Surrogate-model predictions for materials that may not exist (not simulated directly)

Formula & Symmetry & Case & Theory & Remark & Result \\
\hline
ErCo(CN)6 & P6_3/mmc & - & ML-r2SCAN & 4f levels left out & predicted band gap 4.84 eV \\
RbBaSnTaO6 & F-43m & (110) slab & ML-r2SCAN & - & ionization potential 6.14 eV \\
hexagonal BN (0001)/SrCO3 (001) interface & - & - & ML-r2SCAN+rVV10 & this method failed a lab check & work of separation 0.35 J/m² \\
LuSi/O-terminated diamond (111) & - & - & ML-r2SCAN & - & interface energy -6.11 J/m² \\
YCuSnSe3 (yttrium copper tin selenide) & P2_1/m & - & ML-r2SCAN+rVV10 & - & bulk modulus 43.1 GPa \\
a-SiO2/a-HfO2 interface with Tl–Lu oxide interlayer (cation ratio 75:25) & - & - & ML-r2SCAN & a learned potential made the glass; this method failed a lab check; the HfO2 is largely crystalline & threshold shift -0.972 V \\
CBTS & P3_121 & (10-12) slab & ML-r2SCAN+rVV10 & - & ionization potential 4.65 eV \\
RbBaPaS4 & I-42m & - & ML-DD-r2SCANH with spin-orbit coupling & - & predicted band gap 2.80 eV \\
glassy strontium silicon tantalum oxynitride (Si/(Sr+Si+Ta) = 0.28, Ta/(Sr+Si+Ta) = 0.24, N/(N+O) = 0.23) & - & - & ML-r2SCAN & a learned potential made the glass & predicted gap with tail states 3.11 eV \\
Ag3ScO3 (silver scandium oxide) & P-3m1 & - & ML-GW (G₀W₀@r2SCAN) & - & predicted band gap 1.56 eV \\
Na2ThF4 & I4/mmm & - & ML-r2SCAN & - & predicted band gap 0.00 eV \\
glassy strontium silicon tantalum oxynitride (Si/(Sr+Si+Ta) = 0.44, Ta/(Sr+Si+Ta) = 0.11, N/(N+O) = 0.14) & - & - & ML-r2SCAN & a learned potential made the glass & formation energy -2.86 eV/atom \\
glassy Si0.52La0.41Ca0.07O1.72 & - & - & ML-r2SCAN+rVV10 & a learned potential made the glass & formation energy -3.39 eV/atom \\
LaCo2CuPt3O12 & I-42m & - & ML-HSE06 & - & predicted band gap 0.57 eV \\
glassy Si0.83La0.13Ti0.04O1.94 & - & - & ML-r2SCAN & a learned potential made the glass & formation energy -3.04 eV/atom \\
hafnium monosilicide & Pnma & (310) slab & ML-r2SCAN & - & work function 3.99 eV \\
Ba3Sm2O5S & P4/mmm & Ba migration by the vacancy mechanism, charge: 2, path: the easiest & ML-HSE06 on a learned potential's paths & - & migration barrier 1.35 eV \\
In0.3125Ga0.6875As0.4375P0.5625/AlAs on InP(001) & - & - & ML-HSE06 + spin-orbit coupling & this method failed a lab check & electron barrier from the first layer into the second 0.29 eV \\
Sc3RuCu2 intermetallic & P4/mmm & - & ML-r2SCAN & - & plasma frequency 4.91 eV \\
RuClF3 & Cmmm & - & ML-r2SCAN+rVV10 & - & mean electron effective mass 8.7 electron masses \\
monolayer MoSSe (Se side down) on TaC(100) & - & - & ML-r2SCAN+rVV10 & - & unrelaxed work of separation 0.64 J/m² \\
CsAsCl4 & P2_1 & (010) slab & ML-r2SCAN & - & surface energy 0.07 J/m² \\
In0.3125Ga0.6875As0.75Sb0.25/Al0.3125Ga0.6875As0.75Sb0.25 heterojunction, coherently strained to (001)-oriented GaSb & - & - & ML-HSE06 + spin-orbit coupling & this method failed a lab check & hole barrier from the first layer into the second 0.06 eV \\
glassy Pb0.33S0.31Sb0.29Se0.07 & - & - & ML-r2SCAN+rVV10 & a learned potential made the glass & formation energy -0.26 eV/atom \\
YZn2MoO6 (yttrium zinc molybdenum oxide) & R-3m & - & ML-r2SCAN & - & resistivity at 300 K 102 μΩ cm \\
Ba3F4 (barium fluoride) & Fdd2 & (100) slab, from the bulk band edges & ML-HSE06 & - & ionization potential 2.71 eV \\
interface between crystalline TlTi and a-ZrO2 & - & - & ML-r2SCAN & a learned potential made the glass; this method failed a lab check & effective work function 3.72 eV \\
beryllium hypophosphite & P4_12_12 & - & ML-r2SCAN+rVV10 & - & hole mass 3.9 m_e \\
Hf5W3O19 & P-1 & (101) surface & ML-r2SCAN & - & surface energy 0.93 J/m² \\
NaCa6SbPb8S16 & P2/c & - & ML-r2SCAN & - & electronic permittivity 8.3 \\
MgWN2 (magnesium tungsten nitride) & P6_3/mmc & H at an interstitial site (H_i) & an ML model of the study of a defect (r2SCAN, against HSE06's band edges, with one trapped carrier's self-interaction removed) & further charges may be stable & defect's formation energy in mid-gap, under the growth that favours it 3.47 eV \\
CuSr(GeN)4 & Cmcm & (001) slab & an ML model of the study of adsorption in HSE06 (starting from r2SCAN+rVV10's structures) & - & adsorption energy of CO by HSE06 -0.82 eV \\